CaGeN2(001) with a dizirconium silicide (001) overlayer; ML-r²SCAN+rVV10 with HSE06 band edges (remark: this method failed a lab check); electron barrier 1.8 eV
nickel fluoride (110) with a niobium-tin(110) overlayer; ML-r²SCAN+rVV10 with HSE06 band edges (remark: this method failed a lab check); electron barrier 2.4 eV
silver oxide (111) with a Nb2AlC(0001) overlayer; ML-r²SCAN+rVV10 with HSE06 band edges (remark: this method failed a lab check); electron barrier 0.1 eV
P6/mmm HfB2(0001) on Fm-3m CdF2(110); ML-r²SCAN+rVV10 with HSE06 band edges (remark: this method failed a lab check); electron barrier 0.0 eV
P4/mbm Nb3Si2(110) on Fm-3m Rb2PbCl6(100); ML-r²SCAN+rVV10 with HSE06 band edges (remark: this method failed a lab check); electron barrier 0.2 eV
magnesium heptaboride (011) with a ZrNi3(10-10) overlayer; ML-r²SCAN+rVV10 with HSE06 band edges (remark: this method failed a lab check); electron barrier 1.1 eV
yttrium scandate (001) with a tungsten disilicide (001) overlayer; ML-r²SCAN+rVV10 with HSE06 band edges (remark: this method failed a lab check); electron barrier 2.4 eV
CaTa4O11(11-20) with a copper(111) overlayer; ML-r²SCAN+rVV10 with HSE06 band edges (remark: this method failed a lab check); electron barrier 1.5 eV
cubic zinc sulfide (110) with an YNi2(110) overlayer, coincidence cell 2; ML-r²SCAN+rVV10 with HSE06 band edges (remark: this method failed a lab check); electron barrier 1.3 eV
Mg4Nb2O9(0001) with an antimony(0001) overlayer; ML-r²SCAN+rVV10 with HSE06 band edges (remark: this method failed a lab check); electron barrier 3.1 eV
Fm-3m Rh(111) on Fm-3m CaS(100); ML-r²SCAN+rVV10 with HSE06 band edges (remark: this method failed a lab check); electron barrier 1.0 eV
neodymium oxyselenide (01-11) with a diplatinum silicide (100) overlayer; ML-r²SCAN+rVV10 with HSE06 band edges (remark: this method failed a lab check; 4f levels left out); electron barrier 1.5 eV
magnesium germanium nitride (010) with an YPd3(110) overlayer; ML-r²SCAN+rVV10 with HSE06 band edges (remark: this method failed a lab check); electron barrier 2.0 eV
zinc oxide (10-10) with a diiron boride (101) overlayer; ML-r²SCAN+rVV10 with HSE06 band edges (remark: this method failed a lab check); electron barrier 0.1 eV
cobalt chromite (100) with a Ta4N5(001) overlayer; ML-r²SCAN+rVV10 with HSE06 band edges (remark: this method failed a lab check); electron barrier 1.9 eV
tetraindium tritelluride (010) with a gold(100) overlayer; ML-r²SCAN+rVV10 with HSE06 band edges (remark: this method failed a lab check); electron barrier 0.3 eV
tungsten disulfide (0001) with a hafnium(10-10) overlayer; ML-r²SCAN+rVV10 with HSE06 band edges (remark: this method failed a lab check); electron barrier 0.6 eV
rubidium fluoride (100) with a LaRh2(100) overlayer; ML-r²SCAN+rVV10 with HSE06 band edges (remark: this method failed a lab check); electron barrier 0.9 eV
neodymium oxysulfide (0001) with a fcc cobalt(111) overlayer; ML-r²SCAN+rVV10 with HSE06 band edges (remark: this method failed a lab check; 4f levels left out); electron barrier 1.4 eV
silver indium sulfide (110) with a Pd2Ge(10-10) overlayer; ML-r²SCAN+rVV10 with HSE06 band edges (remark: this method failed a lab check); electron barrier 0.2 eV
LaSb5O12(10-11) with a titanium(10-10) overlayer; ML-r²SCAN+rVV10 with HSE06 band edges (remark: this method failed a lab check); electron barrier 0.8 eV
Pm-3m YZn(100) on Pm-3m LaAlO3(110); ML-r²SCAN+rVV10 with HSE06 band edges (remark: this method failed a lab check); electron barrier 0.5 eV
P42/mnm IrO2(110) on R-3m RbDyS2(11-20); ML-r²SCAN+rVV10 with HSE06 band edges (remark: this method failed a lab check; 4f levels left out); electron barrier 1.9 eV
cubic cesium lead bromide (100) with a Nb5N6(10-10) overlayer; ML-r²SCAN+rVV10 with HSE06 band edges (remark: this method failed a lab check); electron barrier 0.2 eV
hexagonal silicon nitride (10-10) with a TbHg(100) overlayer; ML-r²SCAN+rVV10 with HSE06 band edges (remark: this method failed a lab check; 4f levels left out); electron barrier 3.0 eV
rhombohedral alumina(0001) with a scandium trialuminide (100) overlayer; ML-r²SCAN+rVV10 with HSE06 band edges (remark: this method failed a lab check); electron barrier 3.7 eV
Pm-3m HoMg(100) on P213 RuSi(100); ML-r²SCAN+rVV10 with HSE06 band edges (remark: this method failed a lab check; 4f levels left out); electron barrier 0.4 eV
tin dioxide (100) with a Ti5Se4(100) overlayer, coincidence cell 2; ML-r²SCAN+rVV10 with HSE06 band edges (remark: this method failed a lab check); electron barrier -0.5 eV
hexagonal gallium nitride (11-20) with a palladium(111) overlayer; ML-r²SCAN+rVV10 with HSE06 band edges (remark: this method failed a lab check); electron barrier 1.5 eV
calcium selenide (100) with an indium bismuthide (102) overlayer; ML-r²SCAN+rVV10 with HSE06 band edges (remark: this method failed a lab check); electron barrier 1.4 eV
germanium selenide (100) with a molybdenum(110) overlayer; ML-r²SCAN+rVV10 with HSE06 band edges (remark: this method failed a lab check); electron barrier 0.4 eV
aluminum nitride (0001)B with a ruthenium aluminide (110) overlayer, coincidence cell 3; ML-r²SCAN+rVV10 with HSE06 band edges (remark: this method failed a lab check); electron barrier 2.7 eV